- Ca3Ga (space group Pnma, no. 62): ML-r²SCAN E_f -0.27 eV atom⁻¹
- AcGaIn2Pt (space group Pnma, no. 62), (011)-oriented surface: an ML model of the study of adsorption in HSE06 (starting from r²SCAN+rVV10's structures) hydrogen adsorption energy calculated with the HSE06 hybrid functional -0.29 eV
- AgLa2S4Tl (space group Pbam, no. 55): ML-r²SCAN+rVV10 estimated E_gap 1.87 eV
- VGaSi (space group Cmcm): ML-r²SCAN+rVV10 compression modulus 151 GPa